Values estimated by a neural network (not simulated directly).

When a platinum(111) coating on dinickel silicide (100) is calculated with ML-r²SCAN+rVV10 (remark: this method failed a lab check), the work of separation is 3.89 J/m².
When a silver(001) coating on Li-terminated lithium aluminate (101) is calculated with ML-r²SCAN+rVV10 (remark: this method failed a lab check), the work of separation is 0.55 J/m².